Compound; Symmetry; Theory; Result
Ca3CO3F4; P3_112; ML-r2SCAN; stiffness coefficient c44 26.1 GPa
Cu4O9V2; Cm; ML-r2SCAN; volume dependence of the magnetic moment, ∂ln m/∂ln V 0.06